Machine-learning estimates, not calculations

According to ML-estimated r2SCAN+rVV10, CoSn<sub>2</sub> (110) on top of YCo<sub>5</sub> (11-21) has an ideal work of separation (W<sub>sep</sub>) of 2.99 J m⁻².
At the ML-estimated r2SCAN+rVV10 level, Ta<sub>3</sub>B<sub>2</sub> (110) on top of Nb<sub>4</sub>N<sub>5</sub> (100) shows an ideal work of separation (W<sub>sep</sub>) of 3.89 J m⁻².
According to ML-estimated r2SCAN+rVV10, a Zn (0001) coating on MnP-type PtSi (111) (remark: this method has passed no lab check, and failed one on pairs that react) has a separation work of 1.78 J m⁻².
At the ML-estimated r2SCAN+rVV10 level, Co<sub>2</sub>MnGa (110) on top of PtTe<sub>2</sub> (0001) shows an ideal work of separation (W<sub>sep</sub>) of 1.54 J m⁻².
At the ML-estimated r2SCAN+rVV10 level, SrRuO<sub>3</sub> (010) on top of NdS<sub>2</sub> (010) (remark: this method failed a lab check: work of separation) shows an ideal work of separation (W<sub>sep</sub>) of 2.17 J m⁻².
According to ML-estimated r2SCAN+rVV10, Ti<sub>2</sub>O (0001) on top of CuInSe<sub>2</sub> (103) (remark: this method failed a lab check: work of separation) has an ideal work of separation (W<sub>sep</sub>) of 2.98 J m⁻².
According to ML-estimated r2SCAN+rVV10, Fm-3m TbAs(100) on Pmmn Cu3Sn(001) has an ideal work of separation (W<sub>sep</sub>) of 1.16 J m⁻².
According to ML-estimated r2SCAN+rVV10, R-3m CuGaO2(01-12) on F-43m ZnTe(100) has an ideal work of separation (W<sub>sep</sub>) of 0.72 J m⁻².